## O2 Zn1 (space group Pnnm, #58)
ML-r²SCAN results
⟨ωph⟩: 357 cm-1

## Sr3BiMnO6 (space group P-3)
ML-r²SCAN+U results
TD: 373 K

## Cl5 K1 U1 (space group C2/c, #15)
ML-r²SCAN+U results
valence-band separation Ev1 − Ev2 within the VBM spin channel: 0.007 eV

## La1 N6 P3 (space group Pa-3, #205)
ML-r²SCAN results
TD: 688 K